Estimated by a model fitted to DFT

Task: estimate the ML-r2SCAN+rVV10 result for LiPb(01-12) [R-3m] on top of SrTiO3(110) [Pm-3m] (remark: this method failed a lab check: work of separation).
Answer: work of separation 1 J/m^2

Task: estimate the ML-r2SCAN+rVV10 result for Ta(110) in contact with caesium chloride-type RuSi(110) (remark: this method has passed no lab check, and failed one on pairs that react).
Answer: work of separation 4.6 J/m^2

Q: What does ML-r2SCAN+rVV10 give for TiB2(0001) [P6/mmm] on top of Zn2V2O7(021) [C2/m] (remark: this method failed a lab check: work of separation)?
A: The work of separation is 4.4 J/m^2.

Q: What does ML-r2SCAN+rVV10 give for PtSn(10-11) [P6_3/mmc] on top of Ni3Se2(01-12) [R32]?
A: The work of separation is 1.3 J/m^2.

Q: What does ML-r2SCAN+rVV10 give for PtTe2(0001) [P-3m1] on top of Nb2Se3(10-1) [P2_1/m]?
A: The work of separation is 0.4 J/m^2.

Task: estimate the ML-r2SCAN+rVV10 result for Cu(001) in contact with Mn5Si3-type Ti5Si3(10−10) (remark: this method has passed no lab check, and failed one on pairs that react).
Answer: work of separation 3.8 J/m^2

Q: What does ML-r2SCAN+rVV10 give for TiN(001) on BaWO4(001) (scheelite structure) (remark: this method failed a lab check: a work of adhesion's change between two substrates)?
A: The work of separation is 0.8 J/m^2.

Q: What does ML-r2SCAN+rVV10 give for PdGa(100) [P2_13] on top of TaSe3(10-2) [P2_1/m]?
A: The work of separation is 0.9 J/m^2.

Q: What does ML-r2SCAN+rVV10 give for Fm-3m TiN(100) on Fd-3m YIr2(100)?
A: The work of separation is 2.1 J/m^2.

Q: What does ML-r2SCAN+rVV10 give for HfSi2(021) [Cmcm] on top of YScO3(100) [Pnma] (remark: this method failed a lab check: work of separation)?
A: The work of separation is 1.3 J/m^2.

Task: estimate the ML-r2SCAN+rVV10 result for Rh(100) [Fm-3m] on top of Cu2ZnGeSe4(001) [I-42m] (remark: this method failed a lab check: work of separation).
Answer: work of separation 2 J/m^2

Q: What does ML-r2SCAN+rVV10 give for CuAu(101) in contact with Re-terminated rhenium diboride-type ReB2(0001) (remark: this method has passed no lab check, and failed one on pairs that react)?
A: The work of separation is 3.7 J/m^2.

Task: estimate the ML-r2SCAN+rVV10 result for P-3m1 Ta2C(01-11) on Pnma LaScO3(001) (remark: this method failed a lab check: work of separation).
Answer: work of separation 2 J/m^2

Q: What does ML-r2SCAN+rVV10 give for Fd-3m NdMg2(110) on Fm-3m Cs2TeCl6(110) (remark: this method failed a lab check: work of separation)?
A: The work of separation is 2 J/m^2.

Q: What does ML-r2SCAN+rVV10 give for Ti6O(10-10) [P-31c] on top of Ta(110) [Im-3m]?
A: The work of separation is 4.2 J/m^2.

Task: estimate the ML-r2SCAN+rVV10 result for Pt(111) [Fm-3m] on top of InGaP2(112) [P-4m2] [zincblende (110)] (remark: this method failed a lab check: work of separation).
Answer: work of separation 2.9 J/m^2

Task: estimate the ML-r2SCAN+rVV10 result for C2/m NbAs2(20-1) on Fm-3m HoN(100) (remark: this method failed a lab check: work of separation).
Answer: work of separation 1.1 J/m^2

Q: What does ML-r2SCAN+rVV10 give for V(110) in contact with ζ-Fe2N-type Mo2C(110) (remark: this method has passed no lab check, and failed one on pairs that react)?
A: The work of separation is 5 J/m^2.

Q: What does ML-r2SCAN+rVV10 give for Cu(100) [Fm-3m] on top of HfIr3(100) [Pm-3m]?
A: The work of separation is 4.2 J/m^2.

Task: estimate the ML-r2SCAN+rVV10 result for P6/mmm TaB2(10-11) on Pm-3m RbGeI3(100) (remark: this method failed a lab check: work of separation).
Answer: work of separation 0.7 J/m^2

Task: estimate the ML-r2SCAN+rVV10 result for CdSe(11-20) [P6_3mc] on top of KAuO2(011) [Pmmm].
Answer: work of separation 0.4 J/m^2

Q: What does ML-r2SCAN+rVV10 give for Pm-3n Mo3Si(100) on P-31m CdAs2O6(10-12) (remark: this method failed a lab check: work of separation)?
A: The work of separation is 3.2 J/m^2.

Q: What does ML-r2SCAN+rVV10 give for I4/mcm TiSb2(110) on Cmc21 Al4CO4(010) (remark: this method failed a lab check: work of separation)?
A: The work of separation is 0.9 J/m^2.

Q: What does ML-r2SCAN+rVV10 give for P6/mmm NbB2(10-11) on Fd-3m YNi2(111)?
A: The work of separation is 3.4 J/m^2.